Rough figures, taken from calculations and perturbed at random

Compound & Space group & System & Functional & Remark & Result \\
\hline
wurtzite GaN & - & Mn on Ga's site next to O on N's site & approximate HSE06 & - & ε(+2/+1) above the valence band maximum 0.02 eV \\
cubic Y2O3 & - & single Ge atom replacing Y directly beside an extra O atom between lattice sites & approximate HSE06 & the host may rearrange around Ge_Y–O_i(+3) & transition level above valence band (+3/+2) 0.33 eV \\
BN & F-43m & +2 state of vacancy-mediated O_N (V_N partner), zinc-blende & approximate r2SCAN & The guest and the vacancy have formal charges of one sign, so they may repel, and be kept together only by the definition & energy barrier for diffusion (excluding formation) (in all three dimensions) 7.45 eV \\
4H-SiC & - & O interstitial next to substitutional Cl on the C site & approximate HSE06 & - & +3/+1 level, VBM-referenced 0.65 eV \\
rock-salt MgO & - & nearest-neighbour pair of a single Al atom replacing Mg and a vacancy on the Mg sublattice & approximate HSE06 & - & neutral binding energy 6.08 eV \\
Ge-I & - & nearest-neighbour configuration of Bi at a site normally held by Ge and Si on the Ge sublattice & approximate HSE06 & - & neutral complex dissociation energy -0.41 eV \\
InP & - & As_P + V_P complex with charge -1, zinc-blende & approximate r2SCAN & - & migration barrier (in all three dimensions) 2.77 eV \\
ZB GaAs & - & Cu on Ga's site next to In on Ga's site & approximate HSE06 & - & binding energy at E_F = the valence band's top -0.2 eV \\
monoclinic ZrO2 & - & interstitial O & approximate HSE06 & - & transition level above valence band (0/-2) 2.12 eV \\
sinoite (Si2N2O) & - & C_N-H_i complex & approximate HSE06 & C_N–H_i(-2) is lower with its parts further apart & energy of the 0/-2 transition above the valence band top 5.49 eV \\
alpha-quartz SiO2 & P3221 & C on O's site next to C on O's site & approximate HSE06 & - & binding energy in the neutral charge state 4.39 eV \\
InGaZnO4 & P2/m & nearest-neighbor pair of Sn replacing an In atom and N on the O site, an ordered alloy & approximate HSE06 & - & binding energy (positive if they attract) (N_O(0) + Sn_In(+1) → N_O–Sn_In(+1)) -0.22 eV \\
c-In2O3 & - & complex of aluminum replacing an indium atom and a molybdenum atom occupying an indium site & approximate HSE06 & - & binding energy of the neutral pair -0.07 eV \\
zinc-blende ZnTe & - & Cl on Te's site next to a vacancy of Te & approximate HSE06 & the host may rearrange around Cl_Te–v_Te(+1); v_Te can rearrange into a lower defect & energy lowering upon pairing, Cl_Te(+1) + v_Te(0) → Cl_Te–v_Te(+1) 0.53 eV \\
silicon & - & complex of indium substituting for silicon and an indium atom occupying a silicon site & approximate HSE06 & - & ε(0/-1) above the valence band maximum 0.77 eV \\
HfZrO4 & Pc & F_O-F_O complex, an ordered alloy & approximate HSE06 & - & binding energy (positive if they attract) (Fermi level at the host's own trapped hole's level) -0.21 eV \\
Al2O3 & - & Ca(i) with charge +2, θ-phase & approximate r2SCAN & - & activation energy for migration (along [0 1 0]) 1.06 eV \\
monoclinic HfO2 & - & complex of carbon in place of one oxygen atom and tungsten substituting for hafnium & approximate HSE06 & some electrons of C_O–W_Hf(-4) may be the host's own; C_O–W_Hf can rearrange into a lower defect & charge-conserving binding energy for C_O(-2) + W_Hf(-1) + e⁻ → C_O–W_Hf(-4) -0.17 eV \\
bixbyite Sc2O3 & - & vacancy left by a missing O atom with F occupying one O site as its nearest neighbour & approximate HSE06 & - & binding energy in the neutral charge state -0.12 eV \\
SnO2 & - & Au in interstitial configuration in the +1 charge state, rutile & approximate HSE06 & - & migration barrier (along [0 0 1]) 0.21 eV \\
rutile GeO2 & - & Sc_Ge bound to a nearest-neighbour Ge vacancy with charge -5 & approximate HSE06 & The guest and the vacancy have formal charges of one sign, so they may repel, and be kept together only by the definition & activation energy for migration (along [0 0 1]) 2.82 eV \\
diamond & - & vacancy left by a missing C atom with the V_C defect as its nearest neighbour & approximate HSE06 & - & binding energy (attraction positive) for v_C(0) + v_C(0) → v_C–v_C(0) 3.52 eV \\
HfSiO4 & I41/amd & complex of an Y atom occupying a Hf site and a vacant O site & approximate HSE06 & - & transition level above valence band (-2/-3) 7.5 eV \\
2H-AlN & - & Zr on the Al sublattice with one B atom in place of a host Al atom as its nearest neighbour & approximate HSE06 & - & +2/+1 transition level relative to the CBM (downward) 5.36 eV \\